Crystal & Symmetry & Case & Method & Remark & Result \\
\hline
trigonal NaSbTe2 & P-3m1, No. 164 & - & ML-DFT-HSE06 & - & estimated band gap 1.09 eV \\
P63/mmc BN(0001)/C2/m Ga2O3(100) & - & - & ML-r2SCAN+rVV10 with HSE06 band edges & - & valence offset (film less substrate) 1.37 eV \\
trigonal Tc2LuSi2 & P-3m1, No. 164 & - & ML-DFT-r2SCAN & - & estimated band gap 0.00 eV \\
P4/mmm MnIr(110) deposited on I4/mmm Cs2HgO2(001) & - & - & ML-r2SCAN+rVV10 & this method failed a lab check & work of separation 0.54 J/m² \\
amorphous Ge32Si16As37S15 & - & - & an ML model of a learned potential & - & density 4.07 g/cm³ \\
monoclinic Cd2VAlHfS7O & C2/m, No. 12 & - & ML-DFT-r2SCAN & - & estimated band gap 0.51 eV \\
P-3m1 SiTe2(0001)/Pnma LaInO3(110) interface & - & - & ML-r2SCAN+rVV10 with HSE06 band edges & this method failed a lab check & electron barrier 2.82 eV \\
(010) monoclinic Tb5Se6 surface & C2/m, No. 12 & - & ML-r2SCAN+rVV10 & - & work function 2.88 eV \\
tetragonal Bi2BeLa2O7 & P-421m, No. 113 & - & ML-DFT-r2SCAN & without LO-TO splitting & highest zone-center phonon 788 cm⁻¹ \\
(10-10) hexagonal Hf4GaC2Bi surface & P-6m2, No. 187 & - & ML-DFT-PBEsol & - & surface energy 1.67 J/m² \\
amorphous Al2O3 covered by Ca3Al & - & - & ML-DFT-r2SCAN & a learned potential made the glass; this method failed a lab check & effective work function 3.24 eV \\
trigonal Mg2Rh2Si & P-3m1, No. 164 & - & ML-DFT-r2SCAN & - & formation energy -0.63 eV per atom \\
a-Sb22As9S69 & - & - & ML-r2SCAN+rVV10 & a learned potential made the glass & Young's modulus 17.2 GPa \\
TaNi2Ga/InAs(100) interface & - & - & ML-r2SCAN with HSE06 band edges & this method failed a lab check & electron barrier -0.41 eV \\
amorphous Ge39Se8Te25As28 & - & - & ML-r2SCAN+D3 & a learned potential made the glass & formation energy 0.06 eV/atom \\
Ca3In4O9 & Cmm2 & - & ML-DFT-r2SCAN & - & electron effective mass 0.32 electron masses \\
bilayer of FeCl3 & - & - & ML-r2SCAN+rVV10 & this method failed a lab check & work of separation 0.192 J/m² \\
NaSbO3/Y0.5La0.5LuO3, strained to La0.5Y0.5ScO3 (001) & - & - & an ML model of a dielectric-dependent hybrid with spin–orbit coupling & this method failed a lab check & hole barrier from the first layer into the second -1.09 eV \\
Fm-3m SrS(100) on I-42d CuGaS2(110) & - & - & ML-r2SCAN+rVV10 with HSE06 band edges & - & valence offset (film less substrate) -0.86 eV \\
orthorhombic Tc2NaO4 & Pmmn, No. 59 & - & ML-r2SCAN+U & - & estimated band gap 0.54 eV \\
Sr0.5Ba0.5TiO3/LaSc0.75Al0.25O3, strained to Ba0.5Ca0.5TiO3 (001) & - & - & an ML model of a dielectric-dependent hybrid with spin–orbit coupling & this method failed a lab check & hole barrier from the first layer into the second 0.23 eV \\
Cs3AuSn4 & Pmmn & - & ML-DFT-r2SCAN & - & electronic permittivity 9.0 \\
triclinic Bi2La4KSbSeS10 & P-1, No. 2 & - & ML-r2SCAN+rVV10 & - & electron effective mass 0.74 electron masses \\
trigonal Ca4Rb4CsB3F22 & P3, No. 143 & - & ML-DFT-r2SCAN & - & electronic permittivity by r2SCAN 2.00 \\
amorphous HfO2 covered by In3Ti & - & - & ML-DFT-r2SCAN & a learned potential made the glass; this method failed a lab check & effective work function 3.87 eV \\
hexagonal Ga2In2Al8SbTe8 & P63/mmc, No. 194 & - & ML-r2SCAN+rVV10 & - & formation energy -0.35 eV per atom \\
BN & F-43m & Ta on N's site & ML-PBE0 & further charges may be stable & transition level above valence band (+1/0) 2.93 eV \\
Fm-3m TbAs(100)/I-42d CuInSe2(110) interface & - & - & ML-r2SCAN+rVV10 with HSE06 band edges & this method failed a lab check; 4f levels left out & electron barrier 0.03 eV \\
tetragonal TiSc2Hf5N6 & I4/mmm, No. 139 & Hf and Sc on each other's sites, charge: 0 & ML-DFT-r2SCAN & - & energy to exchange two nearby atoms -0.27 eV \\
Sn & P63/mmc & dilute In solute & ML-DFT-r2SCAN & - & heat of solution from its element 0.30 eV \\
3C-silver & - & dilute Sr solute & ML-DFT-r2SCAN & - & heat of solution from its element 0.23 eV \\
Na2ZnAlF7 & Imma & - & ML-r2SCAN and HSE06 & - & electronic permittivity 1.91 \\